Machine-learning estimates (not simulated directly)

Q: What does ML-r2SCAN meta-GGA give for a dilute solid solution of tungsten in Bi (elemental bismuth) in I4/mmm?
A: The heat of solution with respect to the pure elemental solute is 3.4 eV.

Task: estimate the ML-r2SCAN meta-GGA result for KCo2Sb2 in P21/c.
Answer: estimated band-gap energy 0.0 eV

Q: What does ML-r2SCAN meta-GGA give for the Hf2GeN(10-13) surface in P63/mmc?
A: The surface energy per unit area is 1.7 J m-2.

Q: What does ML-r2SCAN0 give for CsZn2HP2O8 in P-3m1 (remark: without LO-TO splitting)?
A: The highest phonon wavenumber at q = 0 (without LO–TO splitting) is 2251 cm⁻¹.

Q: What does ML-HSE06 hybrid DFT give for the (201) surface of SbFe(SeO3)3 in P23 (from the bulk band edges)?
A: The E_vac − E_VBM is 7.8 eV.

Task: estimate the ML-r2SCAN meta-GGA result for Sc2Pt on 3C-SiC(001).
Answer: specific interface energy γi 1.3 J m-2

Q: What does ML-r2SCAN+rVV10 give for lanthanum chromium vanadium sulfide (La2CrVS6) in P21/c?
A: The modulus of elasticity in shear is 41 GPa.

Task: estimate the ML-r2SCAN meta-GGA result for HfPd6Cu5 intermetallic in Cmmm.
Answer: bulk modulus B0 174 GPa

Q: What does an ML model of a learned potential give for amorphous silicon lanthanum yttrium oxide (La/(Si+La+Y) = 0.29, Y/(Si+La+Y) = 0.28)?
A: The dens. is 4.5 g/cm³.

Q: What does ML-r2SCAN+rVV10 give for amorphous tantalum silicon niobium oxide (Si/(Ta+Si+Nb) = 0.31, Nb/(Ta+Si+Nb) = 0.1) (remark: a learned potential made the glass)?
A: The Young's modulus is 78 GPa.

Task: estimate the ML-r2SCAN meta-GGA result for a neutral Sr vacancy in Sr8Hf3SnO16 in Cmme (Sr-rich).
Answer: ΔEf 8.4 eV

Q: What does ML-r2SCAN+rVV10 with HSE06 band edges give for rock-salt TmN(100) covered by tetragonal Rb2HgO2(001) (remark: 4f levels left out)?
A: The barrier height for holes going from Rb2HgO2 to TmN is -2.0 eV.

Q: What does ML-r2SCAN and r2SCAN+rVV10 give for CaY2Se4 in R-3m?
A: The εs is 13.

Q: What does ML-r2SCAN+rVV10 with HSE06 band edges give for R-3c TeO3(01-12) on Fm-3m CaS(100)?
A: The barrier height for holes going from TeO3 to CaS is -2.2 eV.

Q: What does ML-HSE06 hybrid DFT give for a H interstitial defect in ordered Hg0.5Cd0.5Te in P-4m2 (remark: further charges may be stable)?
A: The charge-state transition level (+/0) referenced to the VBM is 0.7 eV.

Task: estimate the ML-r2SCAN meta-GGA result for iron platinum hydride (FePtH) in P4/mmm.
Answer: modulus of elasticity in shear 70 GPa

Task: estimate the ML-r2SCAN+rVV10 with HSE06 band edges result for orthorhombic Bi2O2S(011) covered by cubic Si(110).
Answer: barrier height for holes going from Si to Bi2O2S 1.1 eV

Q: What does ML-HSE06 hybrid DFT give for a Zr-for-Y substitution in strontium yttrium fluoride (SrYF5) in C2/c (remark: further charges may be stable)?
A: The charge-state transition level (0/−) referenced to the VBM is 9.0 eV.

Q: What does ML-r2SCAN+rVV10 give for P63/mmc V2GaC(0001) on P21/c MoO2(010) (remark: this method failed a lab check)?
A: The W_sep is 4.0 J m-2.

Task: estimate the ML-r2SCAN meta-GGA result for Nb2GaSb3 in P-4m2.
Answer: bulk modulus B0 122 GPa

Q: What does ML-r2SCAN+rVV10 with HSE06 band edges give for a film of Pt(001) on KCl(001)?
A: The ΦBn is 3.3 eV.

Task: estimate the ML-r2SCAN meta-GGA result for In4HfGe3O14 in P4212.
Answer: bulk modulus B0 197 GPa

Q: What does ML-r2SCAN+rVV10 with HSE06 band edges give for a film of Ir(111) on BeAl2O4(100)?
A: The ΦBn is 5.7 eV.

Task: estimate the ML-HSE06 hybrid DFT result for C on H's site in C9H12O5 in P21 (remark: further charges may be stable).
Answer: charge-state transition level (0/−) referenced to the VBM 3.8 eV

Q: What does ML-r2SCAN meta-GGA give for amorphous Co36B30Fe27Ta7 (remark: a learned potential made the glass)?
A: The E_form is -0.1 eV atom⁻¹.

Task: estimate the ML-r2SCAN+rVV10 with HSE06 band edges result for a film of Pb(111) on LaScO3(100).
Answer: ΦBn 2.4 eV

Task: estimate the ML-r2SCAN+rVV10 with HSE06 band edges result for the cubic RuAl(100)/triclinic Bi4O7(010) interface (remark: this method failed a lab check).
Answer: ΦBn 0.5 eV

Q: What does ML-r2SCAN meta-GGA give for a (11-1) slab of strontium mercury sulfide (SrHg5S6) in C2?
A: The surface energy per unit area is 0.3 J m-2.

Task: estimate the ML-r2SCAN with hybrid band edges result for amorphous Tb0.6Si0.4O1.7 on InGaAs2 (remark: a learned potential made the glass; this method failed a lab check; 4f levels left out).
Answer: conduction-edge offset (Tb0.6Si0.4O1.7 relative to InGaAs2) 3.4 eV

Q: What does an ML model of a dielectric-dependent hybrid + spin-orbit coupling give for the KTa0.5Nb0.5O3/Ba0.5Ca0.5TiO3 interface on LaGa0.25Sc0.75O3(001) (remark: this method failed a lab check)?
A: The barrier height for electrons going from KTa0.5Nb0.5O3 to Ba0.5Ca0.5TiO3 is 0.2 eV.

Q: What does ML-r2SCAN+rVV10 give for the Pb_In–In_Pb double antisite in lead indium telluride (Pb3InTe4) in Pm-3m (charge: 0)?
A: The energy required to interchange two atoms on nearby lattice sites is 0.0 eV.

Q: What does ML-r2SCAN+rVV10 give for Fm-3m Pb(100) on R-3m Sb2Te3(0001) (remark: this method failed a lab check)?
A: The W_sep is 0.4 J m-2.